Neural-network predictions for real and hypothetical materials:

We ran ML-r2SCAN on Zr2Ga3Co4Cu3Au4 [R-3] and found that its B is 146 GPa.

When a-Ta2O5-SiO2-TiO2 (28.2 mol% Ta2O5 and 23.1 mol% TiO2, balance SiO2) is calculated with ML-r2SCAN with HSE06's shift (remark: a learned potential made the glass; this method failed a lab check), the optical constant n at 633 nm is 1.88.